Estimates, from a fitted model

Columns: ML-estimated thermal conductivity [W/(m K)]; ML-estimated average atomic volume [Å³]; ML-estimated shear modulus [GPa]
ZnLi3Cs2H7 is 1.4, 15.64, 14
HFeSeO is 4.2, 14.91, 16
Zr0.55Ti0.45CoSb is 12, 17.92, 78
KCdBi is 1.3, 34.8, 12
Al2Li3I6Cl3 (P-3m1, No. 164) is 0.64, 32.6, 5.6
La4Sr9Si4O30 is 1.6, 14.59, 46
Rb3In0.8Sb1.2Br9 (P-3m1) is 0.30, 36.4, 7.1
Li0.6Sn1.98Fe0.02As2 is 2.8, 25.3, 22
Rb6CoTe4 is 0.76, 42.2, 6.7
KLa0.96Gd0.04W2O8 is 2.6, 14.18, 34
Lu2BaGeSe6 is 0.73, 26.6, 23
AgBaAs2 is 1.3, 25.8, 29
MnSbO3 is 3.9, 12.34, 60
NiBa2O3 is 1.9, 17.23, 38
Ga4Pt2Te2SnSe10 is 1.3, 25.3, 19
Sb4Se3 is 0.9, 27.8, 20